Formula & Space group & Method & Unscreened plasma frequency [eV] \\
\hline
La$_{3}$YInCu$_{3}$ & P2$_{1}$ & ML-r2SCAN meta-GGA & 2.02 \\